Within ML-r²SCAN, YMg3Si4 (space group I4/mmm) is found to have a reflectance (λ = 550 nm) of 54.6 %.